Machine-learning estimates for known or invented materials (not calculations).

We ran ML-DFT-r2SCAN on the (101) face of erbium rhodium silicide ErRhSi (Pnma) and found that its adsorption energy of NH3 by r2SCAN is -1.09 eV. When MgMo6Sn4 (R-3m) is calculated with ML-DFT-r2SCAN, the shear modulus is 63 GPa. When Mn2Rb2KCsTe3As3 (P-1) is calculated with ML-r²SCAN+rVV10, the hole mass is 2.69 m_e. When the (0001) face of VCo13Sn8 intermetallic (P-6m2) is calculated with ML-DFT-r2SCAN, the surface energy is 0.96 J/m².